Estimated by a model fitted to DFT

Formula	Space group	System	Functional	Remark	Transition level above valence band (0/-2) [eV]
polar orthorhombic HfO2	Pca21	one La atom in place of a host Hf atom and the In_Hf substitutional defect on neighbouring sites	ML-HSE06	shallow levels aren't counted	1.19